Predictions of a model fitted to DFT for possibly hypothetical materials.

[ML-r2SCAN+D3] non-crystalline Ge16Sb15Se69 (at.%) (remark: a learned potential made the glass): estimated electronic gap not counting tail states = 1.5 eV
[ML-hybrid DFT (HSE06)] non-crystalline Al0.84Y0.16O1.167N0.222 (remark: a learned potential made the glass): estimated band gap (tail states included) = 4.3 eV